ML estimates for real and hypothetical materials (not calculations).

When LaZrAg2 [Cmcm] is calculated with ML-r2SCAN, the imaginary part of the interband dielectric function at 1 eV is 35.0.

When monoclinic Zr$_4$Cd$_2$S [C2/m] is calculated with ML-r2SCAN, the imaginary part of the interband dielectric function at 1 eV is 28.4.

We ran ML-r2SCAN+rVV10 on orthorhombic Ru$_2$P$_2$S [Cmc2$_1$] and found that its imaginary part of the interband dielectric function at 1 eV is 13.6.

We ran ML-r2SCAN on Cr6RhTe2 [P-62m] and found that its imaginary part of the interband dielectric function at 1 eV is 24.6.

When MnCoAl [P4/nmm] is calculated with ML-r2SCAN, the imaginary part of the interband dielectric function at 1 eV is 27.3.

When monoclinic LaPd$_3$Sn$_2$ [C2/m] is calculated with ML-r2SCAN, the imaginary part of the interband dielectric function at 1 eV is 37.1.

We ran ML-r2SCAN on Ba2Pd6SiGe [R-3m] and found that its imaginary part of the interband dielectric function at 1 eV is 23.3.

We ran ML-r2SCAN on rhombohedral Ba$_2$CaAlPd [R3] and found that its imaginary part of the interband dielectric function at 1 eV is 28.2.

We ran ML-r2SCAN on Hf6MoLi5 [Cmmm] and found that its imaginary part of the interband dielectric function at 1 eV is 34.0.

When monoclinic ScTa$_3$Nb$_3$Ni$_3$Mo$_2$ [Pm] is calculated with ML-r2SCAN, the imaginary part of the interband dielectric function at 1 eV is 54.2.

We ran ML-r2SCAN on Mg3Pd2Al [Ibam] and found that its imaginary part of the interband dielectric function at 1 eV is 38.8.

We ran ML-r2SCAN on tetragonal Pd$_2$AlSn [P4/mmm] and found that its imaginary part of the interband dielectric function at 1 eV is 32.6.

When tetragonal ZrMnSn$_2$ [P4/nmm] is calculated with ML-r2SCAN, the imaginary part of the interband dielectric function at 1 eV is 36.3.

When tetragonal SmCoSi$_3$ [I4mm] is calculated with ML-r2SCAN, the imaginary part of the interband dielectric function at 1 eV is 28.3.

We ran ML-r2SCAN on IrAu2Sn2Sb2 [C2/m] and found that its imaginary part of the interband dielectric function at 1 eV is 36.1.

We ran ML-r2SCAN on tetragonal Ca$_2$TiPt$_3$Ge$_4$ [P-4m2] and found that its imaginary part of the interband dielectric function at 1 eV is 28.2.

We ran ML-r2SCAN on trigonal Sr$_2$AuSn$_3$ [P3m1] and found that its imaginary part of the interband dielectric function at 1 eV is 13.9.

When HfScTiZn7In2 [Cmcm] is calculated with ML-r2SCAN, the imaginary part of the interband dielectric function at 1 eV is 37.4.

We ran ML-r2SCAN on orthorhombic SrNi$_2$Ga$_2$ [Cmcm] and found that its imaginary part of the interband dielectric function at 1 eV is 30.0.

When Mg3Al2 [P42/mnm] is calculated with ML-r2SCAN, the imaginary part of the interband dielectric function at 1 eV is 80.

When orthorhombic ZrMgSi$_4$ [Pbam] is calculated with ML-r2SCAN, the imaginary part of the interband dielectric function at 1 eV is 43.3.

We ran ML-r2SCAN on CsSc4Zr3N8 [Pmm2] and found that its imaginary part of the interband dielectric function at 1 eV is 1.20.

When orthorhombic Y$_2$Pd [Pnma] is calculated with ML-r2SCAN, the imaginary part of the interband dielectric function at 1 eV is 24.7.

When hexagonal Ti$_2$BiN [P6$_3$/mmc] is calculated with ML-r2SCAN, the imaginary part of the interband dielectric function at 1 eV is 37.6.

We ran ML-r2SCAN on MgScRh [P-62m] and found that its imaginary part of the interband dielectric function at 1 eV is 41.0.

When Nd6ZnAl [P4/mmm] is calculated with ML-r2SCAN, the imaginary part of the interband dielectric function at 1 eV is 40.6.

When tetragonal Mn$_{12}$Si$_2$Sn$_3$Rh$_9$ [I4$_1$/amd] is calculated with ML-r2SCAN, the imaginary part of the interband dielectric function at 1 eV is 30.2.

We ran ML-r2SCAN on cubic AlIrBi [F-43m] and found that its imaginary part of the interband dielectric function at 1 eV is 14.5.

We ran ML-r2SCAN on tetragonal ScV$_2$Al$_4$ [P4/mmm] and found that its imaginary part of the interband dielectric function at 1 eV is 27.4.

We ran ML-r2SCAN on SiMo2S4 [Fd-3m] and found that its imaginary part of the interband dielectric function at 1 eV is 7.6.

We ran ML-r2SCAN on orthorhombic Mn$_{18}$CuSi$_2$Ge$_2$Au [Amm2] and found that its imaginary part of the interband dielectric function at 1 eV is 32.8.

We ran ML-r2SCAN on tetragonal Y$_{42}$Np$_3$Mn$_7$Se$_{18}$ [P4mm] and found that its imaginary part of the interband dielectric function at 1 eV is 27.8.